# Neural-network predictions for real and hypothetical materials

Compound & Method & Interface dipole [eV] \\
\hline
SrMg$_2$N$_2$ (10$\bar{1}$1)/InP (111)A interface, lattice match 2 & ML-r2SCAN+rVV10 & -1.8 \\